Estimates for ideal, clean interfaces

We ran ML-predicted r2SCAN+rVV10 on Ni2Si(101) deposited on ScVO4(101) (remark: this method failed a lab check: work of separation) and found that its work of separation per unit area is 1.12 J/m2.
When TaP(001) deposited on Hf2Te(001) is calculated with ML-predicted r2SCAN+rVV10, the work of separation per unit area is 2.6 J/m2.
When Ta2Se(001) deposited on ZrSi(001) is calculated with ML-predicted r2SCAN+rVV10, the work of separation per unit area is 0.91 J/m2.
When Pd(111) deposited on HfSe3(001) is calculated with ML-predicted r2SCAN+rVV10 (remark: this method failed a lab check: work of separation), the work of separation per unit area is 1.48 J/m2.
We ran ML-predicted r2SCAN+rVV10 on TbVO4(110) deposited on AcOBr(001) and found that its work of separation per unit area is 0.5 J/m2.
We ran ML-predicted r2SCAN+rVV10 on Pt(111) deposited on Sm2O2S(0001) (remark: this method failed a lab check: work of separation) and found that its work of separation per unit area is 1.58 J/m2.
We ran ML-predicted r2SCAN+rVV10 on MoN(10-10) deposited on MgS(100) (remark: this method failed a lab check: work of separation) and found that its work of separation per unit area is 1 J/m2.
When Y4C5(010) deposited on c-BN(110) is calculated with ML-predicted r2SCAN+rVV10 (remark: this method failed a lab check: work of separation), the work of separation per unit area is 2.07 J/m2.
When Fm-3m Pt(110) on P63/mmc V2AlC(0001) is calculated with ML-predicted r2SCAN+rVV10, the work of separation per unit area is 5.64 J/m2.
When Y(0001) on top of rutile-type SiO2(100) is calculated with ML-predicted r2SCAN+rVV10 (remark: this method failed a lab check: a work of adhesion's change between two substrates), the interface separation energy is 1.79 J/m2.
When RbCaF3(100) deposited on ZnTe(110) is calculated with ML-predicted r2SCAN+rVV10, the work of separation per unit area is 0.35 J/m2.
When Pm-3n V3Si(111) on R-3m NaLuS2(0001) is calculated with ML-predicted r2SCAN+rVV10 (remark: this method failed a lab check: work of separation), the work of separation per unit area is 1.04 J/m2.